BIr<sub>3</sub>S<sub>8</sub>F<sub>6</sub> (space group Cmmm) by ML-r2SCAN+rVV10 shifted to the HSE06 gap → Δn(λ → ∞) 0.35
C<sub>10</sub>H<sub>18</sub>MnCl<sub>2</sub>O<sub>8</sub> (space group P2<sub>1</sub>/c) by ML-r2SCAN+rVV10 shifted to the HSE06 gap → Δn(λ → ∞) 0.089
CsZnCoNb<sub>6</sub>O<sub>18</sub> (space group P1) by ML-r2SCAN+U shifted to the HSE06 gap → Δn(λ → ∞) 0.052
Li3ScS3 (space group P21/c) by ML-r2SCAN shifted to the HSE06 gap → Δn(λ → ∞) 0.051
SrP<sub>4</sub> (space group P2<sub>1</sub>/c) by ML-r2SCAN shifted to the HSE06 gap → Δn(λ → ∞) 0.29
AuI<sub>3</sub> (space group R-3) by ML-r2SCAN shifted to the HSE06 gap+SOC → Δn(λ → ∞) 0.55
Sr<sub>2</sub>BiGaO<sub>5</sub> (space group Cmc2<sub>1</sub>) by ML-r2SCAN shifted to the HSE06 gap+SOC → Δn(λ → ∞) 0.079
LiCaSbO4 (space group Cmcm) by ML-r2SCAN shifted to the HSE06 gap → Δn(λ → ∞) 0.045
CsRb<sub>2</sub>TaSnBr<sub>10</sub>Cl<sub>2</sub> (space group P-1) by ML-r2SCAN+rVV10 shifted to the HSE06 gap → Δn(λ → ∞) 0.028
KNa<sub>2</sub>PBr<sub>6</sub> (space group P-3) by ML-r2SCAN+rVV10 shifted to the HSE06 gap → Δn(λ → ∞) 0.0189
NH<sub>4</sub>S(HSeO<sub>3</sub>)<sub>2</sub> (space group Cmc2<sub>1</sub>) by ML-r2SCAN+U+rVV10 shifted to the HSE06 gap → Δn(λ → ∞) 0.078
Y<sub>3</sub>ScTa<sub>12</sub>O<sub>36</sub> (space group I-42d) by ML-r2SCAN shifted to the HSE06 gap → Δn(λ → ∞) 0.059
KLiNbOF<sub>5</sub> (space group Pna2<sub>1</sub>) by ML-r2SCAN shifted to the HSE06 gap → Δn(λ → ∞) 0.073
Sr<sub>2</sub>MoO<sub>5</sub> (space group C2) by ML-r2SCAN shifted to the HSE06 gap → Δn(λ → ∞) 0.100
CsRbCa<sub>2</sub>HfNb<sub>2</sub>O<sub>10</sub> (space group P2<sub>1</sub>) by ML-r2SCAN shifted to the HSE06 gap+SOC → Δn(λ → ∞) 0.045
FrRhF<sub>6</sub> (space group R-3) by ML-r2SCAN shifted to the HSE06 gap → Δn(λ → ∞) 0.041
KRbMnH<sub>9</sub> (space group Pnma) by ML-r2SCAN shifted to the HSE06 gap → Δn(λ → ∞) 0.0050
K3CsCe2Se6 (space group C2/m) by ML-r2SCAN+rVV10 shifted to the HSE06 gap → Δn(λ → ∞) 0.220
C<sub>18</sub>H<sub>18</sub>N<sub>4</sub>O<sub>4</sub> (space group P-1) by ML-r2SCAN+rVV10 shifted to the HSE06 gap → Δn(λ → ∞) 0.47
Ag<sub>2</sub>Al<sub>2</sub>SnS<sub>6</sub> (space group C2/m) by ML-r2SCAN shifted to the HSE06 gap → Δn(λ → ∞) 0.097
MgCaNi<sub>2</sub>F<sub>8</sub> (space group Cmmm) by ML-r2SCAN+U shifted to the HSE06 gap → Δn(λ → ∞) 0.027
Ac<sub>4</sub>TiO<sub>8</sub> (space group Pnma) by ML-r2SCAN shifted to the HSE06 gap → Δn(λ → ∞) 0.0228
ordered Ba<sub>0.5</sub>Sr<sub>0.5</sub>Cd<sub>2</sub>P<sub>2</sub> (space group I4/mmm) by ML-r2SCAN shifted to the HSE06 gap → Δn(λ → ∞) 0.078
Fr<sub>2</sub>O<sub>2</sub>H<sub>2</sub>PF<sub>4</sub> (space group Cmc2<sub>1</sub>) by ML-r2SCAN shifted to the HSE06 gap → Δn(λ → ∞) 0.0204